Crystal, Space group, System, Method, Remark, Result
orthorhombic RaCoO2, Cmcm, -, ML-DFT-r2SCAN, -, εs 18.4
a-W48Mo13B24N15, -, -, ML-DFT-r2SCAN, a learned potential made the glass; the modulus is about 15% above a fully relaxed glass's, Young's modulus of elasticity 266 GPa
tetragonal La2Mn4Si3Ru2, P4/nmm, -, ML-DFT-r2SCAN, -, plasma frequency 1.79 eV
Sr2MgN2, Ibam, "neutral Mg vacancy, Mg-rich", ML-DFT-r2SCAN, -, defect formation energy 3.73 eV
P-43m Cu3NbSe4(110) on C2/c LaNbO4(110), -, -, ML-r2SCAN+rVV10, this method failed a lab check, interfacial work of separation 0.89 J/m²
Cs2LiInBi2, Ibam, at 300 K, ML-r2SCAN+rVV10, -, isotopically pure κph 1.16 W m-1 K-1
"V2AlC (0001) [P6_3/mmc]/CdZnTe2 (100) [P-4m2] [zincblende (110)] interface, lattice match 2", -, -, ML-r2SCAN+rVV10, this method failed a lab check, interfacial work of separation 2.30 J/m²
1L-phosphorene contacted by Hf (0001), -, -, ML-r2SCAN+rVV10, -, ideal work of separation (unrelaxed) 5.05 J/m²
LaAsS3, Pnma, (210) surface, ML-DFT-r2SCAN, -, ionization energy 5.33 eV
CaCuSiPt2, Pbam, -, ML-DFT-r2SCAN, -, plasma frequency 4.32 eV
a-B0.65Si0.35O1.552N0.082, -, -, ML-r2SCAN with HSE06's shift, a learned potential made the glass; this method failed a lab check, predicted Tauc band gap 6.79 eV
BaTiO3 (11-20) [R3m] on a LiZnN (110) [F-43m] substrate, -, -, ML-r2SCAN+rVV10 with HSE06 band edges, -, Ev(BaTiO3) - Ev(LiZnN) -2.88 eV
a-Ge14Te54Se32, -, -, ML-r2SCAN+rVV10, a learned potential made the glass, E_form 0.01 eV/atom
Pm-3m FeCo(110) on P63mc GaN(11-20), -, -, ML-r2SCAN+rVV10 with HSE06 band edges, this method failed a lab check, n-SBH 1.10 eV
trigonal Ca3Si6O12N2, P-3, -, ML-DFT-r2SCAN, without LO-TO splitting, maximum zone-center phonon frequency (no LO-TO splitting) 1128 cm^-1
triclinic Tl(CO3)3·6H2O, P-1, -, ML-r2SCAN+rVV10, -, effective mass of electrons 4.7 m_e
Cu3B6Ir4Pt2, Pmmm, -, ML-DFT-r2SCAN, -, formation energy per atom -0.20 eV/atom
PtF4 (010) [Fdd2] on a MgSiAs2 (100) [I-42d] substrate, -, -, ML-r2SCAN+rVV10 with HSE06 band edges, -, Ev(PtF4) - Ev(MgSiAs2) -1.67 eV
a-Si18As29Te9Se44, -, -, ML-DFT-HSE06, a learned potential made the glass, predicted bandgap energy with band tails omitted 2.25 eV
Nb2AlC (0001) [P6_3/mmc]/BAsO4 (100) [I-4] contact, -, -, ML-r2SCAN+rVV10 with HSE06 band edges, this method failed a lab check, n-SBH 1.94 eV
orthorhombic Pr2GaSb3, Immm, -, ML-r2SCAN+rVV10, -, G 32.8 GPa
tetragonal Ca3Hf3TlO9, I-42m, -, ML-DFT-r2SCAN, -, formation energy per atom -3.23 eV/atom
hexagonal Ba2RhNbO6, P6_3/mmc, -, ML-PBE0, -, electronic part of the relative permittivity (εel) 5.26
"a-Si81N19 (at.%, 2.487 g/cc)", -, -, ML-r2SCAN+rVV10, a learned potential made the glass, E_form -0.10 eV/atom